Estimates, from a fitted model

# ML-estimated band gap [eV]; ML-estimated formation enthalpy [eV atom⁻¹]; ML-estimated modulus of rigidity [gigapascals]; ML-estimated bulk modulus [GPa]
Ho3Mg0.495Fe0.005SiS7: 2.6 -1.89 34.6 75
CsInTe2O6: 3.9 -1.51 20.1 35.3
EuCd3As3: 0.75 -0.57 27.6 52
Yb2Mg0.94Te4Mn0.06: 1.3 -1.33 16.6 41.6
Bi1.85Li0.15S2O: 1.0 -0.75 25.7 63
Cs1.3Rb0.7KCrF6: 4.3 -3.10 18.7 37.9
Li6.18Ag0.82P2I: 2.2 -0.83 24.2 33.5
Ce4CrGaS9: 1.6 -1.95 29.4 65